Estimates, from a fitted model

For each compound: ML-estimated enthalpy of formation [eV atom⁻¹]; ML-estimated bulk modulus K [GPa]; ML-estimated modulus of rigidity [GPa]; ML-estimated tensile modulus [GPa]
La$_{1.5}$Fe$_{0.5}$C$_{2.949}$ | -0.32, 106, 47.6, 122
K$_4$O$_{23}$ | -0.41, 13.1, 6.8, 18.0
BaH$_2$Cl$_4$ | -1.8, 20.6, 8.5, 21.6
AgZrYO$_4$ | -3.0, 129, 47.3, 124
BRh$_2$ (#140) | -0.26, 249, 76, 206
Si3Sn | 0.03, 79, 47.3, 114
Pb$_3$KBr$_7$ | -1.2, 17.4, 8.0, 20.7
ZnAl$_2$Rb$_6$Ge$_3$O$_{13}$ | -2.3, 56, 25.0, 65
Rb4HgI6 | -1.3, 10.5, 5.0, 13.0
SnH$_2$ | 0.20, 10.7, 8.8, 21.5
Pb3Ni2 | -0.01, 70, 25.8, 72
AlCuRh$_2$ | -0.56, 197, 80, 214
Zn$_2$NF | -1.1, 104, 40.7, 109
MgSe$_2$ | -1.0, 58, 31.1, 78
Zr3S2 | -1.5, 127, 63, 159
BaMoP4Pd4O18 | -2.0, 48.4, 27.3, 68
Ta$_2$Al$_5$ | -0.31, 142, 107, 253
Rb$_3$P | -0.34, 14.4, 5.3, 14.0
Nd5TaFe2O13 | -3.2, 158, 64, 168
Pd$_3$ZrO$_8$ | -1.3, 212, 82, 215
B$_3$Co | -0.19, 253, 160, 387
K$_3$SeBr$_7$ | -1.2, 14.2, 6.8, 17.4
Li3Ho4MoF19 | -3.8, 65, 31.5, 80
PbLa$_2$O$_4$ (#2) | -2.9, 60, 30.8, 81